README: all listed values are machine-learned estimates of what the stated method would give and should not be cited as calculations or measurements. Some random noise has been added.

In ML-HSE, the binding energy of the complex for neutral pair from neutral constituents (isolated defects minus complex) associated with Be on Ti's site next to interstitial C in rutile TiO2 (P42/mnm) is 3.9 eV.
Going by ML-HSE, the binding energy (positive if they attract) (between neutral defects) for S on As's site next to interstitial C in zinc-blende AlAs (F-43m) should be 1.91 eV.
If ML-HSE is used for the Sn_Al–Si_O pair in theta-aluminium oxide, the resulting binding energy of the complex (positive means attraction) for neutral defects is 3.1 eV.
We consider the platinum-nickel pair (Pt_i–Ni_i) in α-quartz GeO2 (P3_121), for which the ML-HSE pairing energy (neutral pair from neutral constituents, positive if bound) is 2.46 eV.
We consider the complex formed by vanadium in an interstitial position and a calcium-on-titanium substitution in tetragonal strontium titanium trioxide, for which the ML-HSE E_bind (> 0 is attractive) for neutral pair from neutral constituents is 4.2 eV.
For a vacancy–C defect pair (V_{Sr}–C_{O}) in tetragonal STO (I4/mcm), the ML-HSE binding energy for neutral defects (positive = bound) is 1.5 eV.
Within ML-HSE, the pairing energy (energy released on pairing) for neutral defects for a pair made of a substitutional Co impurity at the Ge site and a substitutional vanadium impurity at the Ge site in rutile GeO2 comes to 3.2 eV.
What does ML-HSE give for the complex binding energy (neutral pair from neutral constituents, energy released on pairing) of Pd<sub>Sn</sub>-Ta<sub>i</sub> in tetragonal tin monoxide? about 3.1 eV.
For a defect pair of the Ti interstitial and a La dopant on a Si site in zincblende SiC, the binding energy (positive if they attract) (between neutral defects) expected from ML-HSE is about 2.47 eV.
Turning to a sodium–chromium defect pair (Na$_{Al}$–Cr$_{i}$) in alpha-aluminum(III) oxide, the ML-HSE E$_{b}$ for neutral defects (energy released on pairing) amounts to 7.4 eV.
The ML-HSE number for the E_bind (neutral defects, energy cost of separating the pair) of a nearest-neighbor Sb(N)–Hf(i) pair in h-boron nitride (P63/mmc) is 0.52 eV.
ML-HSE | Au at an interstitial site complexed with Co at an interstitial site in zinc-blende AlAs | binding energy (positive if they attract) (between neutral defects) | 1.5 eV
Applied to a vacancy of O next to interstitial Zr in cubic Sc2O3 (Ia-3), ML-HSE gives the association energy (neutral pair from neutral constituents, energy cost of separating the pair) as about 1.2 eV.
With ML-HSE, the association energy for neutral pair from neutral constituents (> 0 is attractive) for the (Pd_In + Al_i) complex in ZB InP is about 2.89 eV.
The binding energy (positive if they attract) (between neutral defects) obtained with ML-HSE for Li on Hf's site next to interstitial H in HfO2 (Pca21) is 5.8 eV.
Q: What is the ML-HSE Eb (neutral defects, > 0 is attractive) for a Si-on-O substitution paired with a C-on-O substitution (SiO–CO) in C-type Sc₂O₃? A: 3.2 eV.
With the ML-HSE functional, the binding energy (positive if they attract) (between neutral defects) for the Cl_i-C_i associate in bixbyite In2O3 (Ia-3) works out to 3.10 eV.
